Surrogate-model predictions for materials that may not exist (not calculations)

ML-DFT (r2SCAN) run on Mg₂₆BeO₂₇ (111) surface [Fm3̄m, no. 225] finished: ionization energy = 4.83 eV
ML-DFT (PBEsol) run on Ba₂₄Nb₁₅VO₆₄ (022̄1) surface [R3m, no. 160] finished: ionization energy = 4.66 eV
ML-DFT (r2SCAN) run on CuGa2O4 [I41/amd], (110) surface finished: ionization energy = 6.09 eV
ML-r2SCAN+rVV10 run on ErTlGa₂P₄Se₁₄ (101) surface [P2, no. 3] (remark: 4f levels left out) finished: ionization energy = 5.73 eV